Crystal & Symmetry & System & Functional & Result \\
\hline
tin bismuth hydride (Sn3BiH) & Pm-3m, No. 221 & (111) facet & an ML model of the study of adsorption in HSE06 (starting from r2SCAN's structures) & Ead of H using HSE06 0.2 eV \\
nickel copper germanide (Ni6Cu5Ge6) & I4/mmm, No. 139 & (107) facet & ML-DFT-r2SCAN & r²SCAN ΔE_ads(O) 0.4 eV \\
LuFe2S2 & I4/mmm & (001) surface & ML-RPBE & RPBE adsorption energy of N 0.6 eV \\
Ti2In3 intermetallic & P4/m, No. 83 & (121) facet & an ML model of the study of adsorption in HSE06+D4 (starting from r2SCAN's structures) & ΔE_ads(OH) at the HSE06-D4 level -1.9 eV \\
Zn4GeAs2S3 (112) & I-4m2, No. 119 & - & ML-RPBE & RPBE adsorption energy of H 0.1 eV \\
Nb3TaC4 & Cmmm & (201) surface & ML-RPBE & RPBE adsorption energy of H 0.2 eV \\
RuCuAl intermetallic & Cmmm, No. 65 & (001) facet & an ML model of the study of adsorption in HSE06 (starting from r2SCAN's structures) & Ead of O using HSE06 -0.1 eV \\
ZnSiTeO6 (110) & P4_2nm, No. 102 & - & an ML model of the study of adsorption in HSE06 (starting from r2SCAN's structures) & Ead of N using HSE06 2.1 eV \\
CrNi6Sn intermetallic & P4/mmm, No. 123 & (112) facet & ML-RPBE & ΔE_ads(OH) at the RPBE level -0.4 eV \\
Sr3Ca3MnO8 & P21/c & (001) surface & an ML model of the study of adsorption in HSE06+D4 (starting from r2SCAN's structures) & O* adsorption energy ΔE_ads (hybrid DFT, HSE06+D4) 2.2 eV \\
Fe3Ir intermetallic & P4/mmm, No. 123 & (102) facet & ML-DFT-r2SCAN & r²SCAN ΔE_ads(H) -0.8 eV \\
Y3Mg4In4 intermetallic & Immm, No. 71 & (121) facet & an ML model of the study of adsorption in HSE06 (starting from r2SCAN's structures) & Ead of H using HSE06 -0.8 eV \\